According to ML-r²SCAN, NpMn4Zn4As4 (space group I4/mmm, no. 139) has a resistivity times mean free path along best axis of 30.6 ×10⁻¹⁶ Ω m².